Estimates, from a fitted model

# ML-estimated volume per atom [Å³]; ML-estimated heat of formation [eV/atom]
S6Si5Sn2Te6: 28 -0.42
H9N3P11Rb3: 18.6 -0.24
Ge3Mn2Yb: 17.2 -0.42
La21Mn8Bi7N12: 24 -1.20
GeH9C3N2Cl3: 12.3 -0.33
BrH12In4Mo2NaO2: 14.0 -0.37
GeIr2O6: 10.3 -1.15
Ba3C2F3LiO7 (P32): 14.4 -2.84